# Properties predicted by machine learning for possibly hypothetical materials (not first-principles results)

- Ga0.5625Al0.4375As/Zn0.6875Hg0.3125Se, coherently strained to (001)-oriented ZnSe: ML-HSE06 + spin-orbit coupling (remark: this method failed a lab check) VBM of Al0.4375Ga0.5625As relative to Hg0.3125Zn0.6875Se 0.27 eV
- In0.0625Al0.5Ga0.4375N/Al0.5625Ga0.4375N on ZnO(0001): ML-HSE06 + spin-orbit coupling (remark: this method failed a lab check) VBM of In0.0625Al0.5Ga0.4375N relative to Al0.5625Ga0.4375N 0.02 eV
- ZnSe/In0.125Al0.875P0.6875Sb0.3125 on GaAs(001): ML-HSE06 + spin-orbit coupling (remark: this method failed a lab check) VBM of ZnSe relative to In0.125Al0.875P0.6875Sb0.3125 -0.93 eV
- Ga0.25Al0.75N/Al0.625In0.375N, coherently strained to (0001)-oriented AlN: ML-HSE06 + spin-orbit coupling (remark: this method failed a lab check) VBM of Al0.75Ga0.25N relative to In0.375Al0.625N -0.78 eV
- MgS/Mg0.5625Hg0.4375Se, coherently strained to (001)-oriented In0.375Al0.625As: ML-HSE06 + spin-orbit coupling (remark: this method failed a lab check) VBM of MgS relative to Hg0.4375Mg0.5625Se -1.39 eV
- ZnTe/Mg0.25Cd0.75Te, coherently strained to (001)-oriented CdTe: ML-HSE06 + spin-orbit coupling (remark: this method failed a lab check) VBM of ZnTe relative to Cd0.75Mg0.25Te 0.37 eV
- AlSb0.1875P0.8125/GaAs, coherently strained to (001)-oriented AlP: ML-HSE06 + spin-orbit coupling (remark: this method failed a lab check) VBM of AlP0.8125Sb0.1875 relative to GaAs -0.51 eV
- GaN/In0.125Al0.3125Ga0.5625N, coherently strained to (0001)-oriented Al0.3125Ga0.6875N: ML-HSE06 + spin-orbit coupling (remark: this method failed a lab check) VBM of GaN relative to In0.125Al0.3125Ga0.5625N 0.05 eV
- In0.0625Al0.6875Ga0.25As/GaAs, coherently strained to (001)-oriented GaAs: ML-HSE06 + spin-orbit coupling (remark: this method failed a lab check) VBM of In0.0625Al0.6875Ga0.25As relative to GaAs -0.37 eV
- Ga0.4375In0.5625As/In0.875Al0.125As0.3125P0.6875, coherently strained to (001)-oriented GaSb: ML-HSE06 + spin-orbit coupling (remark: this method failed a lab check) VBM of In0.5625Ga0.4375As relative to In0.875Al0.125As0.3125P0.6875 0.30 eV
- InP0.8125As0.1875/InP0.4375As0.5625, coherently strained to (001)-oriented GaAs0.3125Sb0.6875: ML-HSE06 + spin-orbit coupling (remark: this method failed a lab check) VBM of InAs0.1875P0.8125 relative to InAs0.5625P0.4375 -0.16 eV
- In0.125Ga0.875As0.4375P0.5625/In0.375Ga0.625As0.0625P0.9375, coherently strained to (001)-oriented GaAs: ML-HSE06 + spin-orbit coupling (remark: this method failed a lab check) VBM of In0.125Ga0.875As0.4375P0.5625 relative to In0.375Ga0.625As0.0625P0.9375 0.20 eV
- ZnTe/Zn0.125Cd0.5625Mg0.3125Se, coherently strained to (001)-oriented ZnTe: ML-HSE06 + spin-orbit coupling (remark: this method failed a lab check) VBM of ZnTe relative to Zn0.125Cd0.5625Mg0.3125Se 1.02 eV
- AlSb0.625As0.375/In0.875Al0.125P0.6875Sb0.3125, coherently strained to (110)-oriented InAs: ML-HSE06 + spin-orbit coupling (remark: this method failed a lab check) VBM of AlAs0.375Sb0.625 relative to In0.875Al0.125P0.6875Sb0.3125 0.00 eV
- InAs/Ga0.4375In0.5625As, coherently strained to (110)-oriented InAs0.0625P0.9375: ML-HSE06 + spin-orbit coupling (remark: this method failed a lab check) VBM of InAs relative to In0.5625Ga0.4375As 0.18 eV
- CdSe/InSb, coherently strained to (001)-oriented ZnTe: ML-HSE06 + spin-orbit coupling (remark: this method failed a lab check) VBM of CdSe relative to InSb -1.72 eV
- AlP/In0.1875Al0.4375Ga0.375P, coherently strained to (110)-oriented GaP: ML-HSE06 + spin-orbit coupling (remark: this method failed a lab check) VBM of AlP relative to In0.1875Al0.4375Ga0.375P -0.45 eV
- Al0.375Ga0.625As0.875P0.125/In0.9375Al0.0625As0.25P0.75 on InP(001): ML-HSE06 + spin-orbit coupling (remark: this method failed a lab check) VBM of Al0.375Ga0.625As0.875P0.125 relative to In0.9375Al0.0625As0.25P0.75 0.28 eV
- MgTe0.625S0.375/AlSb, coherently strained to (001)-oriented GaSb: ML-HSE06 + spin-orbit coupling (remark: this method failed a lab check) VBM of MgS0.375Te0.625 relative to AlSb -1.37 eV
- InP0.4375As0.5625/Al0.8125In0.1875As, coherently strained to (110)-oriented GaAs: ML-HSE06 + spin-orbit coupling (remark: this method failed a lab check) VBM of InAs0.5625P0.4375 relative to In0.1875Al0.8125As 0.50 eV
- GaSb/In0.6875Ga0.3125As0.5P0.5, coherently strained to (001)-oriented In0.9375Al0.0625As: ML-HSE06 + spin-orbit coupling (remark: this method failed a lab check) VBM of GaSb relative to In0.6875Ga0.3125As0.5P0.5 0.64 eV
- Si0.875Ge0.03125Sn0.09375/Al0.8125In0.1875P, coherently strained to (001)-oriented GaAs: ML-HSE06 + spin-orbit coupling (remark: this method failed a lab check) VBM of Si0.875Ge0.03125Sn0.09375 relative to In0.1875Al0.8125P 0.84 eV
- Al0.625Ga0.375P0.4375Sb0.5625/Ga0.75Al0.25Sb, coherently strained to (001)-oriented GaP0.375Sb0.625: ML-HSE06 + spin-orbit coupling (remark: this method failed a lab check) VBM of Al0.625Ga0.375P0.4375Sb0.5625 relative to Al0.25Ga0.75Sb -0.72 eV
- In0.875Ga0.125As/ZnSe0.3125Te0.6875 on GaSb(001): ML-HSE06 + spin-orbit coupling (remark: this method failed a lab check) VBM of In0.875Ga0.125As relative to ZnSe0.3125Te0.6875 0.20 eV